Predictions of a model fitted to DFT for real and hypothetical materials (not simulated directly).

crystal, space group, method, remark, result
BeHgSn2As4, "I-4, No. 82", ML-r²SCAN+rVV10, -, bulk modulus K 64 GPa
"Al–Sb–Se glass (13 at.% Al, 22 at.% Sb and 65 at.% Se)", -, ML-HSE, a learned potential made the glass, estimated bandgap energy with band tails omitted 1.9 eV